Estimated by a model fitted to DFT

Pnma IrSi(010) on P-31m SrSb2O6(11-20)
functional: ML-predicted r²SCAN+rVV10
remark: this method failed a lab check: work of separation
work of separation: 2.5 J/m²

ytterbium disilicide (11-20)/strontium peroxide (001) interface
functional: ML-predicted r²SCAN+rVV10
remark: this method failed a lab check: work of separation
work of separation: 1.6 J/m²

cubic zinc sulfide (110)/strontium pyroborate (100) interface
functional: ML-predicted r²SCAN+rVV10
work of separation: 0.7 J/m²

P-6m2 MoP(10-11) on P63/mmc Tl(0001)
functional: ML-predicted r²SCAN+rVV10
work of separation: 1.9 J/m²

Ti3InN (100)/nickel monoaluminide (110) interface
functional: ML-predicted r²SCAN+rVV10
work of separation: 3.1 J/m²

Zr2Ni (211)/magnesium iodide (01-11) interface
functional: ML-predicted r²SCAN+rVV10
remark: this method failed a lab check: work of separation
work of separation: 1 J/m²

Fm-3m Pb(110) on P-31m CaSb2O6(11-20)
functional: ML-predicted r²SCAN+rVV10
remark: this method failed a lab check: work of separation
work of separation: 1.2 J/m²

Mo3B2 (100)/chromium disilicide (10-10) interface
functional: ML-predicted r²SCAN+rVV10
remark: this method failed a lab check: work of separation
work of separation: 5.6 J/m²

cerium (001)/strontium oxide (001) interface
functional: ML-predicted r²SCAN+rVV10
remark: this method failed a lab check: a work of adhesion's change between two substrates
work of separation: 1.1 J/m²

dysprosium dihydride (111)/CaIr2P2 (0001) interface
functional: ML-predicted r²SCAN+rVV10
remark: this method failed a lab check: work of separation
work of separation: 2 J/m²

YPt3 (110)/LaSb5O12 (10-14) interface
functional: ML-predicted r²SCAN+rVV10
remark: this method failed a lab check: work of separation
work of separation: 2.4 J/m²

Nb5Ge3 (110)/molybdenum monocarbide (10-10) interface
functional: ML-predicted r²SCAN+rVV10
work of separation: 4.7 J/m²

Ba3In2O6 (001)/selenium (10-10) interface
functional: ML-predicted r²SCAN+rVV10
work of separation: 0.5 J/m²

CuAu (101)/palladium silicide (10−11) interface
functional: ML-predicted r²SCAN+rVV10
remark: this method has passed no lab check, and failed one on pairs that react
work of separation: 2.4 J/m²

thulium (0001)/Ti3O (10-10) interface
functional: ML-predicted r²SCAN+rVV10
work of separation: 3 J/m²

NbPd3 (001)/tantalum diboride (0001) interface
functional: ML-predicted r²SCAN+rVV10
work of separation: 5.4 J/m²